Rough figures, taken from calculations and perturbed at random

Crystal & Symmetry & Case & Theory & Remark & Result \\
\hline
gallium nitride & - & Sn–Ca defect pair (Sn$_\text{Ga}$–Ca$_\text{Ga}$) & approximate DFT-HSE06 & - & binding energy (positive if bound) for neutral defects 3.33 eV \\
4H-silicon carbide & - & P–Ge defect pair (P$_\text{Si}$–Ge$_\text{Si}$) & approximate DFT-HSE06 & - & binding energy (positive if bound) for Fermi energy at the valence band edge -0.18 eV \\
HZO & Pc & C–C defect pair (C$_\text{O}$–C$_\text{O}$), an ordered alloy & approximate DFT-HSE06 & the host may rearrange around C_O–C_O(+8); C_O–C_O(+8) may not be converged; the host may rearrange around C_O(+4); a level of C_O–C_O may be missing & binding energy (positive if bound) for C$_\text{O}^{••••}$ + C$_\text{O}^{••••}$ -> (C$_\text{O}$-C$_\text{O}$)$^{••••••••}$ -1.21 eV \\
diamond cubic Si & Fd-3m & Au on Si's site next to Sn on Si's site & approximate DFT-HSE06 & - & binding energy (positive if bound) for Au$_\text{Si}$′ + Sn$_\text{Si}^{×}$ -> (Au$_\text{Si}$-Sn$_\text{Si}$)′ 0.57 eV \\
monoclinic HfO2 & P21/c & C on O's site next to Ta on Hf's site & approximate DFT-HSE06 & - & binding energy (positive if bound) for C$_\text{O}$′′ + Ta$_\text{Hf}^{×}$ -> (C$_\text{O}$-Ta$_\text{Hf}$)′′ 0.44 eV \\
monoclinic ZrO2 & P21/c & Si on Zr's site next to a vacancy of Zr & approximate DFT-HSE06 & Si_Zr–v_Zr(-4) may not be converged; v_Zr can rearrange into a lower defect & binding energy (positive if bound) for Si$_\text{Zr}^{×}$ + V$_\text{Zr}$′′′′ -> (Si$_\text{Zr}$-V$_\text{Zr}$)′′′′ 1.98 eV \\
aluminum nitride & - & Zn–Mg defect pair (Zn$_\text{Al}$–Mg$_\text{Al}$) & approximate DFT-HSE06 & - & binding energy (positive if bound) for Mg$_\text{Al}^{×}$ + Zn$_\text{Al}^{×}$ -> (Mg$_\text{Al}$-Zn$_\text{Al}$)$^{×}$ 0.23 eV \\